Compound & Symmetry & Theory & Result \\
\hline
Sr4SnTe3Se2 & P3m1 & ML-r²SCAN+rVV10 & formation energy per atom -1.8 eV atom⁻¹ \\
GaAgTe2Rh28 & Amm2 & ML-r²SCAN & predicted energy gap 0.0 eV \\